Task: estimate the ML-r²SCAN result for NaAl(AsO4)F [C2/c] (remark: without LO-TO splitting).
Answer: highest-frequency Γ mode without LO–TO splitting 929 1/cm

Task: estimate the ML-r²SCAN result for a (0001) slab of SrHfSi3O9 [No. 188].
Answer: ionization potential (IP) 3.75 eV

Task: estimate the ML-r²SCAN with HSE06's shift result for amorphous Al0.62Zr0.38O1.107N0.389 (remark: a learned potential made the glass; this method failed a lab check).
Answer: predicted optical band gap (Tauc) 3.97 eV

Q: What does ML-r²SCAN give for the interface between Cr3V and a-Al2O3 (remark: a learned potential made the glass)?
A: The work of separation W_sep without relaxation is 2.68 J/m^2.

Q: What does ML-HSE06 give for Bi-site Mg in BiF3 [No. 167] (remark: further charges may be stable)?
A: The acceptor ionization energy (0/-1) is 0.54 eV.

Task: estimate the ML-r²SCAN with HSE06 band edges result for an Ir/O-terminated diamond(110) Schottky contact (remark: this method failed a lab check).
Answer: electron Schottky barrier 3.23 eV

Q: What does ML-r²SCAN+rVV10 with HSE06 band edges give for a Gd2O3(110) (Ia-3)/SiO2(001) (I-42d) heterostructure, fit 2 (remark: 4f levels left out)?
A: The valence band offset E_v(Gd2O3) − E_v(SiO2) is 1.62 eV.

Q: What does ML-r²SCAN give for CdSO4 [No. 33]?
A: The r2SCAN electronic dielectric constant is 2.87.

Task: estimate the ML-r²SCAN+rVV10 result for ordered LaTe0.5Se0.125S0.375 [No. 174].
Answer: intraband plasma frequency 2.02 eV

Q: What does ML-r²SCAN+rVV10 give for BaSn3Sb3 [No. 2]?
A: The predicted electronic band gap is 0.00 eV.

Q: What does ML-r²SCAN+rVV10 give for MgHfBr6 [No. 163]?
A: The predicted electronic band gap is 3.57 eV.

Task: estimate the ML-r²SCAN result for Na2ZrF6 [P1] (remark: without LO-TO splitting).
Answer: highest-frequency Γ mode without LO–TO splitting 569 1/cm